Throughout this document, values are a machine-learned model's estimates of what the named functional would produce, not calculations or measurements. Some random noise has been added.

For a system consisting of WO3(001) (monoclinic tungsten trioxide structure) coated with Pt(001), with 2.8e14 atoms/cm² of N at the boundary (remark: not checked against measurements), the ML-estimated r2SCAN work of separation after relaxation is 0.25 J/m².
If ML-estimated r2SCAN+rVV10 is used for the interface between Pb(001) and WSi2(110) (molybdenum disilicide structure) containing S at a dose of 1.3e15 cm^-2 (remark: this method has passed no lab check, and failed one on pairs that react), the resulting relaxed interfacial work of separation is 0.7 J/m².
Here the impurity-modified work of separation for Pt(111) on RuO2(100) (rutile structure) with 1.0e15 F atoms per square centimetre between them (remark: not checked against measurements) is given by ML-estimated r2SCAN as 1.1 J/m2.
Here the relaxed adhesion energy (work per area to split the interface, minimized over which surface keeps the impurity) for the TiN(001)/baddeleyite-type ZrO2(-111) interface after the addition of C at 11.3 atoms per nm² (remark: not checked against measurements) is given by ML-estimated r2SCAN as 0.7 J/m².
The ML-estimated r2SCAN prediction for the work of separation of In(101) on LiNbO3(11-20) (lithium niobate structure) with 4.9 H atoms per square nanometre where the two meet (remark: not checked against measurements) is about 0.56 J/m2.
